Estimated by a model fitted to DFT

β-trisilicon tetranitride, Zr$_{Si}$–Be$_{i}$ complex by estimated HSE06 => binding energy (positive if they attract) (between neutral defects) 1.25 eV
wurtzite zinc monoxide, Nb$_{Zn}$–Zr$_{Zn}$ complex by estimated HSE06 => binding energy (positive if they attract) (Nb_Zn(+1) + Zr_Zn(+2) → Nb_Zn–Zr_Zn(+3)) -0.73 eV
monoclinic gallium sesquioxide, Li$_{Ga}$–N$_{i}$ complex by ML-HSE06 => binding energy (positive if they attract) (Fermi level at the host's own trapped hole's level) 1.81 eV
wurtzite gallium mononitride in P6$_3$mc, As$_{N}$–K$_{i}$ complex by surrogate HSE06 => binding energy (positive if they attract) (As_N(0) + K_i(+1) → As_N–K_i(+1)) 0.19 eV
MgO (magnesium monoxide) in Fm-3m, Al$_{Mg}$–Fe$_{Mg}$ complex by ML-HSE06 => binding energy (positive if they attract) (Al_Mg(+1) + Fe_Mg(-1) + e⁻ → Al_Mg–Fe_Mg(-1)) 0.65 eV
cubic diamond (carbon), B$_{C}$–O$_{i}$ complex by ML-predicted HSE06 => binding energy (positive if they attract) (B_C(-1) + O_i(0) + h⁺ → B_C–O_i(0)) 1.43 eV
CaF$_2$ (calcium difluoride) in Fm-3m, Li$_{Ca}$–H$_{i}$ complex by surrogate HSE06 => binding energy (positive if they attract) (Fermi level at mid-gap) 1.28 eV
A-type lanthanum sesquioxide, W$_{La}$–Va$_{La}$ complex by ML-predicted HSE06 => binding energy (positive if they attract) (Fermi level at mid-gap) 1.66 eV
HfSiO4 in I41/amd, Mo on Si's site next to O on Si's site by ML-estimated HSE06 => binding energy (positive if they attract) (Mo_Si(+2) + O_Si(+1) → Mo_Si–O_Si(+3)) -0.35 eV
m-zirconium(IV) oxide, Al$_{Zr}$–Va$_{Zr}$ complex by ML-estimated HSE06 => binding energy (positive if they attract) (Al_Zr(-1) + v_Zr(-2) → Al_Zr–v_Zr(-3)) 0.7 eV
ZnTe (zinc telluride) in F-43m, Fe$_{Zn}$–Ga$_{Te}$ complex by ML-HSE06 => binding energy (positive if they attract) (Fermi level at the conduction band's bottom) 0.37 eV
zincblende carborundum, Ti$_{C}$–F$_{i}$ complex by ML-HSE06 => binding energy (positive if they attract) (Ti_C(+1) + F_i(-1) → Ti_C–F_i(0)) 1.61 eV
2H-moly disulfide, Nb$_{Mo}$–W$_{Mo}$ complex by ML-HSE06 => binding energy (positive if they attract) (Fermi level at mid-gap) -0.13 eV
HfO2 in Pca21, In on Hf's site next to interstitial Cr by ML-HSE06 => binding energy (positive if they attract) (In_Hf(-1) + Cr_i(0) → In_Hf–Cr_i(-1)) 0.23 eV
HfZrO$_4$ (hafnium zirconate) in Pc, In$_{Zr}$–Mg$_{Hf}$ complex, modeled as an ordered alloy by ML-HSE06 => binding energy (positive if they attract) (In_Zr(-1) + Mg_Hf(-2) → In_Zr–Mg_Hf(-3)) -0.21 eV
wurtzite AlN in P63mc, C on Al's site next to Fe on Al's site by estimated HSE06 => binding energy (positive if they attract) (between neutral defects) 1.79 eV